Estimated by a model fitted to DFT

* CaSb2O6(11-20)/InF3(0001) interface: ML-estimated r2SCAN+rVV10 work of separation 1.02 J m⁻²
* Pm-3m NbIr3(110) on R-3c Ga2O3(01-12): ML-estimated r2SCAN+rVV10 (remark: this method failed a lab check: work of separation) work of separation 2.5 J m⁻²
* Cu(110)/YGe(010) interface: ML-estimated r2SCAN+rVV10 work of separation 2.49 J m⁻²
* Pm-3n V3Si(100) on Pm-3m TaIr3(111): ML-estimated r2SCAN+rVV10 work of separation 5.26 J m⁻²